Neural-network predictions for known or invented materials:

* C8H6Cl2Cu2N4 (space group P21/c): ML-r2SCAN+rVV10 mean electron mass 4.9 electron masses
* Ag2Al2TeS3 (space group C2): ML-r2SCAN+rVV10 mean electron mass 0.234 electron masses